Values estimated by a neural network (not first-principles results).

ML-r2SCAN meta-GGA predicts that the (001) face of NaBS$_2$O$_8$ in Pc, #7 (from the bulk band edges) has an electron affinity of 1.68 eV.

ML-HSE06 hybrid DFT gives the (001) face of Bi$_2$MgO$_4$ in C2/m, #12 (from the bulk band edges) an electron affinity of 2.77 eV.

ML-r2SCAN meta-GGA predicts that the (100) surface of YCrOS2 in Pnma (from the bulk band edges) has an electron affinity of 4.27 eV.

ML-r2SCAN meta-GGA gives the (10-2) surface of Ba2MgHf2OS6 in P-1 (from the bulk band edges) an electron affinity of 3.52 eV.

ML-HSE06 hybrid DFT predicts that the (100) face of CsS$_4$ in P2$_1$/c, #14 (from the bulk band edges) has an electron affinity of 2.60 eV.

ML-HSE06 hybrid DFT gives the (110) face of Cu$_2$MnSnSe$_4$ in Pmn2$_1$, #31 (from the bulk band edges) an electron affinity of 4.53 eV.

ML-HSE06 hybrid DFT gives the (102) surface of KAlP2S7 in P21/c (from the bulk band edges) an electron affinity of 2.94 eV.

ML-HSE06 hybrid DFT predicts that the (02$\bar{3}$) face of CuBCOCl$_4$ in P$\bar{1}$, #2 (from the bulk band edges) has an electron affinity of 2.78 eV.